Estimates from a network trained on simulations (not simulated directly):

compound, symmetry, system, theory, remark, result
orthorhombic K2Be5As4, Cmcm, -, ML-DFT (r2SCAN), -, electron effective mass m* 0.51 m_e
triclinic YTiNbIr2, P-1, -, ML-DFT (r2SCAN), -, estimated band gap 0.00 eV
Zr3Al on a-HfO2, -, -, ML-DFT (r2SCAN), a learned potential made the glass; this method failed a lab check, effective work function 3.50 eV
crystalline IrPt on a-Al2O3, -, -, ML-DFT (r2SCAN), a learned potential made the glass, ideal work of separation with unrelaxed surfaces 1.21 J m-2
Hf0.79Ti0.21O0.8N0.8 glass, -, -, ML-r2SCAN+rVV10, a learned potential made the glass, ρ 9.01 g/cm3
amorphous Bi90Ta10 oxide, -, -, ML-r2SCAN+rVV10, a learned potential made the glass, ρ 8.43 g/cm3
cubic HfFeRhSn, F-43m, (1 1 0) slab, ML-DFT (r2SCAN), -, γ_surf 1.68 J m-2
Au2Pb on Ga2AsP(001), -, -, ML-r2SCAN with HSE06 band edges, this method failed a lab check, n-type Schottky barrier height 1.30 eV
amorphous Si57La36Mg7 oxide, -, -, ML-DFT (r2SCAN), a learned potential made the glass, estimated band gap E_g including band-tail states 4.54 eV
tetragonal Tl2CaSeCl2, I4/mmm, -, ML-HSE06 with spin-orbit coupling where it matters, -, electron effective mass m* 0.40 m_e
tetragonal Zn2GeS4, I-4, -, ML-DFT (r2SCAN), -, electron effective mass m* 0.33 m_e
(Na2O)0.54(Al2O3)0.46 glass, -, -, ML-r2SCAN with HSE06's shift, a learned potential made the glass; this method failed a lab check, estimated Tauc band gap 4.44 eV
orthorhombic TlMg2Te2, Cmmm, (1 0 0) slab, ML-DFT (r2SCAN), -, VBM depth below vacuum 4.58 eV
SrPa2Sn2O9, P63mc, -, ML-DFT (r2SCAN), -, ε(0) 27.5
monoclinic NaHfNbAg10S10, Pc, -, ML-r2SCAN+rVV10, -, formation energy -0.53 eV per atom
Ru(0001)/cubic perovskite-type KMgF3(110), -, -, ML-r2SCAN+rVV10, this method failed a lab check, separation work 0.65 J m-2